# Values estimated by a neural network (not calculations)

| crystal | theory | electron barrier [eV] |
|---|---|---|
| interface between Ag(111) and bixbyite-structured Y$_2$O$_3$(110) | ML-r2SCAN+rVV10 with HSE06 band edges | 2.8 |
| interface between CuPd(110) and SiO$_2$(110) (rutile type) | ML-r2SCAN+rVV10 with HSE06 band edges | 3.7 |
| interface between NiAl(110) and Sr-terminated orthorhombic perovskite-structured SrHfO$_3$(010) | ML-r2SCAN+rVV10 with HSE06 band edges | 2.1 |
| interface between Au(111) and B-type pentoxide-structured Ta$_2$O$_5$(100) | ML-r2SCAN+rVV10 with HSE06 band edges | 0.9 |
| interface between CuZn(110) and fluorite-structured ThO$_2$(111) | ML-r2SCAN+rVV10 with HSE06 band edges | 2.7 |
| interface between Pd(001) and rutile-structured MgF$_2$(110) | ML-r2SCAN+rVV10 with HSE06 band edges | 3.4 |
| interface between Cu(001) and lithiophosphate-structured Li$_3$PO$_4$(010) | ML-r2SCAN+rVV10 with HSE06 band edges | 4.1 |
| interface between Tl(0001) and cubic perovskite-structured KTaO$_3$(110) | ML-r2SCAN+rVV10 with HSE06 band edges | -0.5 |